Surrogate-model predictions

crystal  space group  case  method  migration barrier [eV]
GaSb  F-43m  W migration by the interstitial mechanism, zinc-blende, charge +1  ML-predicted r2SCAN  0.96
GeO2  P3121  Mn migration by the interstitial mechanism, α-quartz, charge +1  ML-predicted r2SCAN  0.33